# Surrogate-model predictions for materials that may not exist

ML-r²SCAN run on orthorhombic Al3Ga8Fe8 [Pmmn] finished: E(lowest non-FM order) − E(FM) = -22 meV per magnetic atom